orthorhombic KBaCdPTe (Cmc21), Ba on the K site (Ba_K), Δμ at the growth limit of lowest defect ΔHf by ML-r2SCAN+rVV10 with HSE06 band edges (remark: further charges may be stable) → formation energy with Fermi level in mid gap -0.02 eV
GeO$_2$ (P3$_1$21), Tb-on-Ge substitution, under the most favorable growth conditions for the defect by ML-r2SCAN with HSE06 band edges (remark: further charges may be stable) → formation energy with Fermi level in mid gap 3.25 eV